Output of a DFT surrogate for known or invented materials.

When a dilute Si solute in Hf (P63/mmc) is calculated with ML-r2SCAN meta-GGA, the solution energy E_sol (elemental solute reference) is -0.59 eV.

We ran ML-r2SCAN meta-GGA on a Ba6IrO12(21-34) slab (R-3, No. 148) (from the bulk band edges) and found that its ionisation energy is 3.69 eV.

We ran ML-r2SCAN meta-GGA on amorphous Fe68Sc22Si10 (remark: a learned potential made the glass; the modulus is about 15% above a fully relaxed glass's) and found that its Young's modulus is 110 GPa.

When a Li2Ca2ZnGe2O8(110) slab (Pmn21, No. 31) (from the bulk band edges) is calculated with ML-HSE06 hybrid DFT, the ionisation energy is 7.13 eV.

When PbZr0.25Ge0.75O3/PbTiO3 on KTaO3(001) is calculated with an ML model of a dielectric-dependent hybrid + spin-orbit coupling (remark: this method failed a lab check), the VBO (PbZr0.25Ge0.75O3 relative to PbTiO3) is -0.34 eV.

When SeS (P212121, No. 19) is calculated with ML-r2SCAN and r2SCAN+rVV10, the electronic contribution to the dielectric constant is 6.05.

When SrZn2As2(10-11) (P-3m1) covered by ZnAl2Te4(001) (I-4) is calculated with ML-r2SCAN+rVV10 (remark: this method failed a lab check), the ideal work of separation is 0.68 J/m².

We ran ML-r2SCAN on a learned potential's paths on interstitial palladium diffusion in HfZr2Pd (P4/nmm, No. 129) (path: the easiest) and found that its migration energy ΔEm is 0.62 eV.

When Ir on top of ZnO(0001) is calculated with ML-r2SCAN with HSE06 band edges (remark: this method failed a lab check), the n-type barrier height is 1.10 eV.

We ran ML-r2SCAN meta-GGA on a RbLiCuPO4(12-31) slab (P32, No. 145) (from the bulk band edges) and found that its ionisation energy is 4.28 eV.

We ran ML-r2SCAN meta-GGA on a TiNi5(131) slab (Cmmm, No. 65) and found that its adsorption energy E_ads of S at the r2SCAN level is -2.58 eV.

When Nb on Sb's site in Sb2O5 (P41212) is calculated with ML-HSE06 hybrid DFT (remark: further charges may be stable), the (0/−) defect level above the top of the valence band is 3.28 eV.

We ran ML-r2SCAN meta-GGA on SrCu5Ge2 (Immm, No. 71) and found that its elastic shear modulus is 38.6 GPa.

When Sn3Fe on amorphous HfO2 is calculated with ML-r2SCAN meta-GGA (remark: a learned potential made the glass), the rigid work of separation is 0.41 J/m².

We ran ML-r2SCAN+rVV10 on amorphous Ga58Zn25In17 oxide (remark: a learned potential made the glass) and found that its Young's modulus is 106 GPa.

When valentinite-structured Sb2O3(100) covered by Pb(001) is calculated with ML-r2SCAN+rVV10 (remark: this method failed a lab check), the ideal work of separation is 0.19 J/m².

We ran ML-r2SCAN+U on the (001) surface of Na5NiO2S (P4/mmm) and found that its ionisation energy is 2.76 eV.

We ran ML-r2SCAN meta-GGA on BeCdIn4O8 (Pnma, No. 62) and found that its valence-band hole effective mass is 3.9 m_e.

We ran ML-HSE06 hybrid DFT on a-(GeO2)0.816(Al2O3)0.117(MgO)0.067 (remark: a learned potential made the glass) and found that its estimated bandgap with tail states is 4.65 eV.

We ran ML-r2SCAN meta-GGA on the amorphous Al2O3–ReZn interface (remark: a learned potential made the glass) and found that its rigid work of separation is 1.00 J/m².

We ran ML-RPBE on a Ru5Si4(105) slab (I4/mmm, No. 139) and found that its RPBE adsorption energy of N is -0.15 eV.

We ran ML-HSE06 hybrid DFT on CoPS3 (Ima2) and found that its electronic contribution to the dielectric constant is 6.13.

When a ScAlTiO5(001) slab (P4/nmm, No. 129) is calculated with ML-r2SCAN meta-GGA, the ionisation energy is 6.97 eV.

When a Ga2ZrO5(001) slab (C2/m, No. 12) is calculated with ML-r2SCAN meta-GGA, the ionisation energy is 7.64 eV.

We ran ML-r2SCAN+U+rVV10 on a Zn3Mn2(SeO3)6·2H2O(001) slab (P-1, No. 2) and found that its surface energy per unit area is 0.38 J/m².

We ran ML-r2SCAN meta-GGA on MgY on top of InAs(100) and found that its interface energy per unit area is -1.94 J/m².

We ran ML-r2SCAN meta-GGA on the (120) surface of ScW3N5 (Pmn21) and found that its surface energy per unit area is 2.47 J/m².

We ran ML-HSE06 hybrid DFT on a native sulfur interstitial (S(i)) in In4SnS7 (Pc, No. 7) (remark: further charges may be stable) and found that its (0/−) defect level above the top of the valence band is 1.84 eV.

We ran an ML model of the study of a defect (r2SCAN, against HSE06's band edges, with one trapped carrier's self-interaction removed) on Pb on Bi's site in BiAg5Br8 (I-4m2) (remark: further charges may be stable) and found that its defect formation energy at mid-gap under the most favorable growth conditions is -0.16 eV.

When a Pd4Au3Sb2(023) slab (C2/m, No. 12) is calculated with an ML model of the study of adsorption in HSE06+D4 (starting from r2SCAN's structures), the energy change on chlorine adsorption using the HSE06 hybrid functional with Grimme's D4 dispersion is -0.66 eV.

We ran ML-r2SCAN meta-GGA on Mo3Si on 6H-SiC(000-1) and found that its interface energy per unit area is 2.23 J/m².

When AlP(110) (F-43m) covered by GaS(0001) (P63/mmc) is calculated with ML-r2SCAN+rVV10 (remark: this method failed a lab check), the ideal work of separation is 0.20 J/m².